According to ML-HSE06 hybrid DFT, Ti replacing Be in calcium beryllium zinc phosphide Ca2BeZn3P4 in No. 11 (remark: further charges may be stable) has a charge-state transition level (+/0) referenced to the VBM of 0.60 eV. According to ML-HSE06 hybrid DFT, a native O interstitial in gallium titanium oxide Ga2TiO5 in No. 15 (remark: further charges may be stable) has a charge-state transition level (+/0) referenced to the VBM of 1.42 eV. According to ML-DD-RSH-CAM, vanadium replacing Ti in silver titanium oxide Ag2TiO3 in No. 19 (remark: further charges may be stable) has a charge-state transition level (+/0) referenced to the VBM of 1.40 eV. According to ML-DD-RSH-CAM, H replacing S in KZn3Si3Ag2Hg3S12 in No. 2 (remark: further charges may be stable) has a charge-state transition level (+/0) referenced to the VBM of 1.55 eV. At the ML-r2SCAN with HSE06 band edges level, Al on S's site in Ba3Al12S20 in Pm (remark: further charges may be stable) shows a charge-state transition level (+/0) referenced to the VBM of 1.89 eV. According to ML-HSE06 hybrid DFT, Pt replacing Cl in Mo2ThCsO8Cl in No. 14 (remark: further charges may be stable) has a charge-state transition level (+/0) referenced to the VBM of 2.50 eV. At the ML-HSE06 hybrid DFT level, a vacancy on the F sublattice in 4M-YSeF (remark: further charges may be stable) shows a charge-state transition level (+/0) referenced to the VBM of 2.85 eV. At the ML-HSE06 hybrid DFT level, a vacancy on the P sublattice in zinc gallium tin phosphide ZnGa2SnP4 in No. 121 (remark: further charges may be stable) shows a charge-state transition level (+/0) referenced to the VBM of 0.93 eV. At the ML-r2SCAN with HSE06 band edges level, Y on Ba's site in Ba3HfF10 in Cmcm (remark: further charges may be stable) shows a charge-state transition level (+/0) referenced to the VBM of 8.13 eV. At the ML-DD-RSH-CAM level, Mo replacing As in cesium gallium arsenide CsGaAs4 in No. 62 (remark: further charges may be stable) shows a charge-state transition level (+/0) referenced to the VBM of 0.36 eV. At the ML-r2SCAN with HSE06 band edges level, Nb replacing Zr in gadolinium zirconium oxide Gd4Zr3O12 in No. 1 (remark: further charges may be stable) shows a charge-state transition level (+/0) referenced to the VBM of 4.02 eV. According to ML-HSE06 hybrid DFT, O replacing N in indium aluminum nitride InAlN2 in No. 26 (remark: further charges may be stable) has a charge-state transition level (+/0) referenced to the VBM of 2.51 eV. According to ML-HSE06 hybrid DFT, F replacing O in melilite-type MgBa2Ge2O7 (remark: further charges may be stable) has a charge-state transition level (+/0) referenced to the VBM of 3.86 eV. At the ML-r2SCAN with HSE06 band edges level, Cl on O's site in CaO in Fm-3m (remark: further charges may be stable) shows a charge-state transition level (+/0) referenced to the VBM of 5.33 eV. According to ML-HSE06 hybrid DFT, Ni on Zn's site in ZnAl2GeN4 in I-42m (remark: further charges may be stable) has a charge-state transition level (+/0) referenced to the VBM of 0.97 eV. At the ML-HSE06 hybrid DFT level, Tm replacing Sr in barium strontium oxide Ba5SrO6 in No. 12 (remark: further charges may be stable; 4f levels left out) shows a charge-state transition level (+/0) referenced to the VBM of 3.49 eV. At the ML-HSE06 hybrid DFT level, Ca replacing Ag in MgAg2SiTe4 in No. 121 (remark: further charges may be stable) shows a charge-state transition level (+/0) referenced to the VBM of 1.39 eV. At the ML-HSE06 hybrid DFT level, a native Si interstitial in SrSi7P10 in No. 1 (remark: further charges may be stable) shows a charge-state transition level (+/0) referenced to the VBM of 1.38 eV. At the ML-HSE06 hybrid DFT level, Fe on Ca's site in CaZrSi2O7 in C2 (remark: further charges may be stable) shows a charge-state transition level (+/0) referenced to the VBM of 2.36 eV. According to ML-HSE06 hybrid DFT, F replacing O in zirconium oxide ZrO2 in No. 225 (remark: further charges may be stable) has a charge-state transition level (+/0) referenced to the VBM of 4.87 eV. At the ML-r2SCAN with HSE06 band edges level, Y on Ca's site in Ca2Si in Pnma (remark: further charges may be stable) shows a charge-state transition level (+/0) referenced to the VBM of 0.70 eV. According to ML-r2SCAN with HSE06 band edges, N replacing O in double perovskite InBa2SbO6 (remark: further charges may be stable) has a charge-state transition level (+/0) referenced to the VBM of 1.29 eV. According to ML-r2SCAN with HSE06 band edges, Cr replacing Hf in hafnium oxide HfO2 in No. 14 (remark: further charges may be stable) has a charge-state transition level (+/0) referenced to the VBM of 1.11 eV. According to ML-r2SCAN with HSE06 band edges, a native Sb interstitial in ScSbO4 in No. 30 (remark: further charges may be stable) has a charge-state transition level (+/0) referenced to the VBM of 4.00 eV.